Within ML-r2SCAN, LaSc3Co2Sn2Mo in Amm2 is found to have a formation enthalpy of -0.35 eV atom⁻¹.
Rb2CaV2O7 (rubidium calcium vanadium oxide) in P2_1/c was studied in ML-HSE06, where its predicted electronic band gap equals 5.18 eV.